Q: What does ML-LDA give for Ni$_{3}$Si$_{4}$ in I4/mmm?
A: The modulus of elasticity is 192 GPa.

Task: estimate the ML-r2SCAN result for AgAlHg$_{2}$S$_{4}$ in Pbcn.
Answer: elastic tensor component C$_{66}$ 17 GPa

Q: What does ML-HSE06 give for Fe$_{3}$O$_{6}$Y in R-3?
A: The saturation magnetisation μ_0M_s is 0.00 T.

Task: estimate the ML-HSE06 result for the v$_\text{Zr}$ defect in Ca$_{2}$O$_{16}$Zr$_{7}$ in R-3 (remark: further charges may be stable).
Answer: E$_{CBM}$ - E(-1/0) 4.0 eV

Task: estimate the ML-r2SCAN result for FO$_{4}$SeTl$_{3}$ in P-43m.
Answer: maximum harvesting FOM (e$_{31}$,f)²/(ε_0ε_r) 5.1 GPa

Task: estimate the ML-r2SCAN result for LaN$_{3}$Ta$_{2}$ in Immm.
Answer: atomic volume 13 Å³ per atom

Task: estimate the ML-r²SCAN+rVV10 result for spinel Lu$_{2}$MnSe$_{4}$.
Answer: predicted minimum vertical gap between the valence and conduction bands 1.6 eV

Q: What does ML-r2SCAN give for Co$_{7}$IrO$_{8}$W in F-43m (absolute temperature 300 K)?
A: The thermal-conductivity-weighted median phonon lifetime is 23 ps.

Q: What does ML-r2SCAN give for Mn$_{2}$N$_{3}$P in Cmc2$_{1}$ (absolute temperature 300 K)?
A: The constant-volume volumetric heat capacity ρc_v is 2.6 MJ/(m³ K).

Task: estimate the ML-r²SCAN shifted to the HSE06 gap result for CCs$_{3}$MgO$_{7}$V in Pmmn.
Answer: real part of the refractive index for E ∥ c at 589 nm 1.7

Task: estimate the ML-r2SCAN result for Co$_{2}$La$_{3}$Pd in P4/mmm.
Answer: volume-normalised absorption cross-section of a small spherical particle in water over 400–700 nm 14 μm²/μm³

Task: estimate the ML-r²SCAN+rVV10 result for the Al(001)–α-cristobalite-structured SiO$_{2}$(101) interface (remark: this method failed a lab check).
Answer: wetting angle 148 deg